Surrogate-model predictions for real and hypothetical materials (not calculations).

| compound | symmetry | system | method | remark | result |
|---|---|---|---|---|---|
| BAs (110) contacted by Ti (10-10) | - | - | ML-r²SCAN+rVV10 with HSE06 band edges | this method failed a lab check | Schottky barrier height for electrons 1.07 eV |
| Gd4O4Se4Zr | C2/m, no. 12 | - | ML-hybrid DFT (HSE06) | - | electronic part of the relative permittivity (ε_el) 6.09 |
| BaGa5GeLa2Rh5 | Imm2, no. 44 | - | ML-DFT (r2SCAN) | - | shear elastic modulus 36.1 GPa |
| Na8Se2S5O5 | Amm2 | - | ML-DFT (r2SCAN) | - | shear elastic modulus 14.9 GPa |
| β-Al1.25Ga0.75O3/β-Al1.5Ga0.5O3 on β-Ga2O3(010) | - | - | an ML model of a dielectric-dependent hybrid+SOC | this method failed a lab check | valence band offset of β-Al1.25Ga0.75O3 with respect to β-Al1.5Ga0.5O3 0.07 eV |
| AlSb/Al0.25Ga0.75Sb on GaSb(001) | - | - | ML-HSE06+SOC | this method failed a lab check | conduction band offset of Al0.25Ga0.75Sb with respect to AlSb -0.24 eV |
| In0.25Ga0.75As0.0625Sb0.9375/AlSb heterostructure (substrate: InAs(110)) | - | - | ML-HSE06+SOC | this method failed a lab check | conduction band offset of AlSb with respect to In0.25Ga0.75As0.0625Sb0.9375 0.48 eV |
| AgAs2Cs4Cu | C2/m, no. 12 | temperature: 300 K | ML-r²SCAN+rVV10 | - | lattice thermal conductivity without isotope scattering 0.60 W/mK |
| α-wolfram | - | dilute Al impurity | ML-DFT (r2SCAN) | - | solution energy relative to the elemental solute 0.02 eV |
| V4Ru5Zn | P4/mmm | - | ML-DFT (r2SCAN) | - | shear elastic modulus 107 GPa |
| Al3CrMo4O12 | P-31m, no. 162 | - | ML-r²SCANh | without LO-TO splitting | ω_max(Γ) 769 1/cm |
| ordered ZrSe0.5S1.5 | C2/m, no. 12 | Al substitutional on Zr (Al_Zr) | ML-r²SCAN+rVV10 with HSE06 band edges | further charges may be stable | (0/-) defect level above the top of the valence band 0.14 eV |
| O-terminated diamond (110)/Lu3Si5 interface | - | - | ML-r²SCAN with HSE06 band edges | this method failed a lab check | Schottky barrier height for electrons 2.91 eV |
| GaNbO6Sr2 | I4/m, no. 87 | Pr substitutional on Sr (Pr_Sr) | ML-hybrid DFT (HSE06) | further charges may be stable; 4f levels left out | (+/0) defect level above the top of the valence band 4.31 eV |
| Zn0.375Cd0.625S0.1875Se0.8125/Al0.9375In0.0625As heterostructure (substrate: GaAs(110)) | - | - | ML-HSE06+SOC | this method failed a lab check | conduction band offset of In0.0625Al0.9375As with respect to Zn0.375Cd0.625S0.1875Se0.8125 0.64 eV |
| Cu2Mg3Sc2 | Cmmm, no. 65 | - | ML-DFT (r2SCAN) | - | ρ(300 K) 24.3 uOhm cm |
| InP5RuSi2 | P1, no. 1 | - | ML-r²SCAN and r²SCAN+rVV10 | - | static relative permittivity 18.3 |
| Rh8SnY3 | R3m, no. 160 | Sn–Y antisite pair, charge: 0 | ML-DFT (r2SCAN) | - | site-exchange energy for two neighboring atoms 0.65 eV |
| YBiO3 | R-3 | at 300 K | ML-DFT (r2SCAN) | - | lattice thermal conductivity without isotope scattering 3.7 W/mK |
| Al2InP3 | Cc, no. 9 | Al self-interstitial (Al_i), growth conditions giving the lowest defect formation energy | ML-r²SCAN with HSE06 band edges | further charges may be stable | defect formation energy with E_F halfway between the VBM and CBM 3.42 eV |
| Ag3As3Ba2S9Sr | P63mc, no. 186 | - | ML-r²SCAN+rVV10 | - | predicted band gap 2.00 eV |
| ClF11Ga2Sb2 | I4/mmm, no. 139 | - | ML-r²SCAN+rVV10 | - | effective mass of electrons 0.92 m_0 |
| CuPd(110) on CaSnO3(001) (orthorhombic perovskite structure) | - | - | ML-r²SCAN+rVV10 with HSE06 band edges | - | Schottky barrier height for electrons 1.12 eV |
| Ba4Br4Ca3Cl12Ra | R-3m, no. 166 | - | ML-r²SCAN+rVV10 | - | effective mass of electrons 0.81 m_0 |
| NZn3Zr3 | Fd-3m, no. 227 | - | ML-DFT (r2SCAN) | - | B_0 140 GPa |
| B2GaNi3 | P6422, no. 181 | Ga–Ni antisite pair, charge: 0 | ML-DFT (r2SCAN) | - | site-exchange energy for two neighboring atoms 2.03 eV |
| Ir (001)/anti-CdI2-type Ta2C (01−11) | - | - | ML-r²SCAN+rVV10 | this method failed a lab check | work of separation W_sep 5.43 J m⁻² |
| Ga8Mg5ScSn4 | P-1, no. 2 | - | ML-DFT-PBEsol | - | formation enthalpy -0.11 eV per atom |
| ordered Mg0.2Cd0.8Se | I-4, no. 82 | (100) face, from the bulk band edges | ML-DFT (r2SCAN) | - | ionization potential (IP) 6.18 eV |
| Si0.125Ge0.75Sn0.125/Ge0.3125Si0.6875 heterostructure (substrate: Si(110)) | - | - | ML-HSE06+SOC | this method failed a lab check | conduction band offset of Si0.6875Ge0.3125 with respect to Si0.125Ge0.75Sn0.125 0.21 eV |
| Li3In4Si4 | C2/m | (11-2) surface | ML-r²SCAN+rVV10 | - | work function Φ 4.04 eV |